Provenance: each value below was estimated by a machine-learned model emulating the named method, and none was calculated or measured. Some random noise has been added.

For a film of W(110) on wurtzite-type ZnO(10-10) with N at 1/4 monolayer coverage at the interface (remark: not checked against measurements), the ML-estimated r2SCAN work of adhesion (energy per area to part the interface into relaxed surfaces, leaving the impurity where the energy is lower) is 1.66 J/m².
As for a layer of W(110) on a substrate of Y2SiO5(-111) (X2 oxyorthosilicate structure) with an amount of Cl equivalent to 1/4 ML sandwiched between them (remark: this method failed a lab check: a work of adhesion's change between two substrates), the relaxed adhesion energy (work per area to split the interface, minimized over which surface keeps the impurity) with ML-estimated r2SCAN+rVV10 comes out at 0.5 J/m2.
Within the ML-estimated r2SCAN+rVV10 approximation, the separation energy per unit area (after relaxation, impurity kept on the side that minimizes the energy) for Cr(110) on CrB-type YSi(111) with 5.3 atoms/nm² of O between them (remark: this method has passed no lab check, and failed one on pairs that react) takes the value 2.3 J/m2.
In this work, the relaxed work of separation (impurity left on the energetically preferred surface) for Tl(0001) in contact with aluminium diboride-type MgB2(10-11) across an interface containing 12.4 atoms/nm² of S (remark: not checked against measurements) at the ML-estimated r2SCAN level is 1.2 J/m2.
